Estimated by a model fitted to DFT

formula & functional & remark & result \\
\hline
ZrTe$_3$(10-1) grown on MgPd(111) & surrogate r2SCAN+rVV10 & - & work of separation (WoS) 1.77 J/m² \\
Au(001) on HfO2(101) (tetragonal zirconia structure) & surrogate r2SCAN+rVV10 & this method failed a lab check: a work of adhesion's change between two substrates & interfacial cleavage energy 0.82 J/m² \\
P6/mmm SrAg5(0001) on Fm-3m NiSi2(111) & surrogate r2SCAN+rVV10 & - & work of separation (WoS) 2.02 J/m² \\
CaAg(001) grown on ThN(100) & surrogate r2SCAN+rVV10 & - & work of separation (WoS) 1.33 J/m² \\
Cd(0001) grown on TiSi$_2$(010) (Cmcm) & surrogate r2SCAN+rVV10 & - & work of separation (WoS) 1.84 J/m² \\
AlGaN$_2$(100) [wurtzite (11-20)] grown on LaCuOS(101) & surrogate r2SCAN+rVV10 & - & work of separation (WoS) 1.24 J/m² \\
I-43d Th3Sb4(110) on I4/mmm Ca4As2O(001) & surrogate r2SCAN+rVV10 & - & work of separation (WoS) 0.89 J/m² \\
Mo$_3$Te$_4$(10-11) grown on HfSiS(001) & surrogate r2SCAN+rVV10 & - & work of separation (WoS) 0.46 J/m² \\
TiN(100) grown on NbPd$_3$(112) & surrogate r2SCAN+rVV10 & - & work of separation (WoS) 2.16 J/m² \\
TiN(100) grown on Ra(110) & surrogate r2SCAN+rVV10 & - & work of separation (WoS) 0.8 J/m² \\
HfRu(100) grown on Pt$_5$Se$_4$(001) & surrogate r2SCAN+rVV10 & - & work of separation (WoS) 3.42 J/m² \\
rhombohedral InSe(0001) grown on NiBr$_2$(0001) & surrogate r2SCAN+rVV10 & - & work of separation (WoS) 0.2 J/m² \\
Pt$_2$Si(100) grown on TiPtSn(100) & surrogate r2SCAN+rVV10 & this method failed a lab check: work of separation & work of separation (WoS) 2.69 J/m² \\
I4/mcm Ir3Si(001) on I4/mmm Pt2Si(100) & surrogate r2SCAN+rVV10 & - & work of separation (WoS) 4.06 J/m² \\
Ti$_5$Si$_3$(0001) grown on hexagonal La(0001) & surrogate r2SCAN+rVV10 & - & work of separation (WoS) 2.59 J/m² \\
Fe(110)/WSi$_2$(101) & surrogate r2SCAN+rVV10 & this method has passed no lab check, and failed one on pairs that react & interfacial cleavage energy 4.29 J/m² \\